Rough figures, taken from calculations and perturbed at random

diamond cubic Si (Fd-3m), interstitial cobalt beside a Sn_Si substitution | approximate HSE06 | neutral complex dissociation energy: 0.34 eV
wurtzite AlN (P63mc), S_N-N_i pair | approximate HSE06 (remark: S_N–N_i(+4) has rearranged away from the named sites; S_N–N_i(+4) may not be converged) | Fermi-level-dependent binding energy at the valence band's top: -0.93 eV
wurtzite GaN, Sc_Ga-Si_Ga pair | approximate HSE06 | energy lowering upon pairing, Sc_Ga(0) + Si_Ga(+1) → Sc_Ga–Si_Ga(+1): 0.08 eV
sinoite (Si2N2O), single F atom replacing O immediately neighbouring interstitial H | approximate HSE06 (remark: the host may rearrange around F_O–H_i(0)) | binding energy evaluated at mid-gap: 1.75 eV
zinc-blende GaAs, single Ga vacancy in the first coordination shell of the As-on-Ga substitution | approximate HSE06 (remark: As_Ga–v_Ga(+1) can rearrange into a lower defect; As_Ga–v_Ga can rearrange into a lower defect; v_Ga can rearrange into a lower defect) | complex binding energy with E_F at the valence band's top: 0.54 eV
monoclinic ZrO2 (P21/c), complex of Ca at a Zr site and Si at a Zr site | approximate HSE06 (remark: some electrons of Ca_Zr–Si_Zr(-3) may be the host's own) | binding energy of the pair in charge state -3: 0.24 eV
polar orthorhombic HfO2, Y_Hf-H_i complex | approximate HSE06 | binding energy at E_F = mid-gap: 0.23 eV
4H-SiC, Sc in place of one Si atom paired with Si at a C site | approximate HSE06 (remark: Sc_Si–Si_C(+4) may not be converged) | pair binding energy for a Fermi level at the valence band's top: 2.75 eV